Source of all values: a machine-learned model estimating the named method's output, not calculations or measurements. Some random noise has been added.

For reference, the estimated HSE06 total vacancy-dopant binding energy for the CBe2V cluster in diamond-cubic Ge (remark: all defects neutral) is about 1.47 eV.
In this work, the work of separation (relaxed, with the impurity staying on whichever surface gives the lower energy) for the Pd(001)/YTaO<sub>4</sub>(010) interface after the addition of 0.43 ML of N (remark: not checked against measurements) at the estimated r2SCAN level is 0.4 J/m2.
The value we adopt for the estimated HSE06 binding energy (positive if they attract) (between neutral defects) of the cobalt-silver pair (Co_i–Ag_Ga) in InGaZnO4 (P2/m, an ordered alloy) is 3.41 eV.
The estimated HSE06 prediction for the E_bind (energy cost of separating the pair) for neutral defects of the V_Al–Sb_Al complex in aluminium nitride (AlN) is 5.2 eV.
Estimated r2SCAN predicts the best-site segregation energy (interface minus semiconductor interior) for substitutional P sitting between the amorphous Ta<sub>0.8</sub>Zr<sub>0.2</sub>O<sub>2.4</sub> film and the SiGe<sub>3</sub>(001) surface (remark: an idealized interface; a learned potential made the glass) to be about -0.23 eV.
Entry for WB(112) covered first with 1.3e15 atoms/cm² of H and then with RuAl(110) (remark: this method has passed no lab check, and failed one on pairs that react): estimated r2SCAN+rVV10 relaxed work of adhesion = about 2.48 J/m2.
Here the impurity-modified work of separation for Bi(0001) on NiSi(111) with Cl at an areal density of 12.3 nm^-2 where the two meet (remark: this method has passed no lab check, and failed one on pairs that react) is given by estimated r2SCAN+rVV10 as 1.13 J/m2.
Turning to Ge-site Na adjacent to Ge-site Mg in zinc-blende SiGe (ordered arrangement of the alloy atoms), the estimated HSE06 Eb (neutral pair from neutral constituents, > 0 is attractive) amounts to 1.4 eV.
Estimated HSE06 | a Cr–S defect pair (Cr_i–S_O) in m-hafnia | pair binding energy for neutral pair from neutral constituents (> 0 is attractive) | 0.44 eV
For the relaxed separation work for OsB<sub>2</sub>(110) coated with Tl(0001), with an amount of N equivalent to 1.33 ML at the boundary (remark: this method has passed no lab check, and failed one on pairs that react), the estimated r2SCAN+rVV10 value is 0.9 J/m2.
Applied to a substitutional hafnium impurity at the silicon site next to interstitial carbon in zinc-blende SiGe (an ordered alloy), estimated HSE06 gives the binding energy (positive if they attract) (between neutral defects) as 1.81 eV.
The estimated r2SCAN number for the work of separation (relaxed, with the impurity staying on whichever surface gives the lower energy) of Ru(0001) deposited over C at a dose of 6.3e14 cm^-2 on O-ended PdCoO<sub>2</sub>(0001) (remark: not checked against measurements) is 2.32 J/m2.
